Formula  Space group  Case  Theory  Remark  Result
Al12IrPd3Pt2Au6  C2/m  -  ML-r²SCAN+rVV10  -  formation energy from the elements -0.69 eV atom⁻¹
cubic Ga  Fm-3m, No. 225  dilute-limit Sn incorporation  ML-r2SCAN  -  impurity solution energy relative to its pure element 0.76 eV
tetragonal MgTi2O4  I41/amd, No. 141  -  ML-r²SCAN+U  without LO-TO splitting  highest Γ-point phonon frequency 655 1/cm
rhombohedral ordered In0.5Al0.5Sb  R3m, No. 160  interstitial In (In_{i}) diffusion, ion charge: 1, path: the easiest  ML-r²SCAN on a learned potential's paths  -  barrier height for migration 0.61 eV
AlGaSb2(001) contacted by BeAu  -  -  ML-r2SCAN  -  specific interfacial energy 0.66 J/m2
Si(110) contacted by YSb, with interfacial Ge  -  -  ML-r2SCAN  -  specific interfacial energy 1.01 J/m2
tetragonal ScHfRu2  P4/mmm, No. 123  -  ML-r2SCAN  -  unscreened plasma frequency 6.16 eV
trigonal Sr3ZnNb2O9  P-3m1, No. 164  -  ML-r²SCANh  -  high-frequency relative permittivity 4.33
Rb8Ge5As4Se14S  P1  (10-1) surface, from the bulk band edges  ML-HSE06  -  ionisation energy 4.63 eV
tetragonal ordered Ti0.75Hf0.25Sn  P4/mmm, No. 123  -  ML-r2SCAN  -  unscreened plasma frequency 3.72 eV
Si18.2La18.2O63.6 glass  -  -  an ML model of a learned potential  -  mass density ρm 4.55 g/cm^3
triclinic Cs2Mg(H2As2O7)2·2H2O  P-1, No. 2  -  ML-HSE06  -  predicted energy gap 5.93 eV
CdS0.25Se0.4375Te0.3125/In0.3125Ga0.6875Sb on InAs(001)  -  -  ML-HSE06 + spin-orbit coupling  this method failed a lab check  CBO (In0.3125Ga0.6875Sb relative to CdS0.25Se0.4375Te0.3125) 0.40 eV
CaCuO2  P21/m  at 300 K  ML-r2SCAN  -  lattice thermal conductivity without isotope scattering 7.7 W m-1 K-1
tetragonal TaRu(101) grown on orthorhombic CaSnO3(010), lattice match 2  -  -  ML-r²SCAN+rVV10  this method failed a lab check  interfacial work of separation 3.57 J/m2
tetragonal ScTa4Fe5  P4/mmm, No. 123  V_{Fe}[0] center, iron chemical potential at its upper limit  ML-r2SCAN  -  formation energy E_f 1.44 eV
trigonal CdZn2As2  P-3m1, No. 164  -  ML-HSEsol  -  static k value 31.8
Al14.5B14.1Hf9.5O61.9 glass  -  -  ML-r²SCAN+rVV10  a learned potential made the glass  modulus of elasticity 110 GPa
trigonal Mg3VO4  P-3m1, No. 164  Mg vacancy hopping, ion charge: 1, path: the easiest  ML-r²SCAN on a learned potential's paths  -  barrier height for migration 1.59 eV
GaSbTe glass (atomic ratio Ga:Sb:Te = 7:17:76)  -  -  ML-r²SCAN+D3  a learned potential made the glass  predicted Eg excluding tail states 0.89 eV
orthorhombic Ti3RhIr2  Cmmm, No. 65  -  ML-r2SCAN  -  G 80 GPa
orthorhombic AlInN2(110) [wurtzite (10-10)] grown on cubic Ni(110)  -  -  ML-r²SCAN+rVV10  this method failed a lab check  interfacial work of separation 3.03 J/m2
tetragonal PtCoCu4  P-4m2, No. 115  -  ML-r2SCAN  -  G 66 GPa
rhombohedral La2AlSiRhO8  R3, No. 146  -  ML-r²SCAN+D4  -  formation energy from the elements -3.02 eV atom⁻¹
AlTi2VO6  P1  -  ML-r²SCAN+U  -  effective mass of electrons 6.0 m_e
Mn8Sb15PO33  Pm  neutral O vacancy, O-rich  ML-r²SCAN+U  -  formation energy E_f 2.33 eV
K2SeWSb2O12  C2/m  -  ML-r2SCAN  -  formation energy from the elements -1.65 eV atom⁻¹
ML WSSe (Se side down) in contact with Ta(110)  -  -  ML-r²SCAN+rVV10 with HSE06 band edges  this method failed a lab check  electron barrier height 0.94 eV
monoclinic Mg2Ag5Al3 (001) surface  C2/c, No. 15  -  ML-r2SCAN  -  E_vac − EF 4.24 eV
tetragonal MoO2(101) grown on cubic Pd13Te3(100)  -  -  ML-r²SCAN+rVV10  this method failed a lab check  interfacial work of separation 1.93 J/m2
Cs2PtH4  P42/mnm  -  ML-GW (G0W0 from r²SCAN)  -  predicted energy gap 5.52 eV
Pd3Ti on top of a-Al2O3, interfacial oxygen 2 nm⁻²  -  -  ML-r2SCAN  a learned potential made the glass  W_sep (unrelaxed) 2.41 J/m2